# Surrogate-model predictions for materials that may not exist (not simulated directly)

According to ML-r2SCAN meta-GGA, Ba<sub>2</sub>LuHfHO<sub>5</sub> [#26] has a formation energy from the elements of -3.15 eV atom⁻¹.
According to ML-r2SCAN meta-GGA, a film of LaSi on BP(110) has an interface energy of 0.37 J/m².
According to ML-DD-r²SCANH with spin-orbit coupling, MgS<sub>2</sub>O<sub>5</sub> [#60] has a predicted band gap of 7.51 eV.
According to ML-r²SCAN+rVV10, non-crystalline PTeSe (atomic ratio P:Te:Se = 13:24:63) (remark: a learned potential made the glass) has a Young modulus of 15.3 GPa.
According to ML-r2SCAN meta-GGA, Si<sub>3</sub>B<sub>3</sub>O<sub>9</sub>N (10-11) [#188] (from the bulk band edges) has an ionization potential of 8.09 eV.
According to an ML model of a dielectric-dependent hybrid + spin-orbit coupling, the NaSbO<sub>3</sub>/Pb<sub>0.5</sub>Ba<sub>0.5</sub>TiO<sub>3</sub> heterojunction on a (001) PrScO<sub>3</sub> substrate (remark: this method failed a lab check) has a VBM of NaSbO<sub>3</sub> relative to Ba<sub>0.5</sub>Pb<sub>0.5</sub>TiO<sub>3</sub> of -1.33 eV.
According to ML-r2SCAN meta-GGA, a dilute Pd impurity in Hf [#194] has a solution enthalpy referenced to the pure solute element of -0.31 eV.
According to ML-r2SCAN meta-GGA, Mg<sub>2</sub>Ge<sub>2</sub>Sb<sub>3</sub>N [#5] has a r2SCAN high-frequency relative permittivity of 13.7.